- (Pt,Sc)Ox-inserted amorphous SiO₂/HfO₂ (inserted cations: 75% Pt, 25% Sc): ML-DFT (r2SCAN) (remark: a learned potential made the glass; this method failed a lab check; the HfO2 is largely crystalline) change in threshold voltage -0.36 V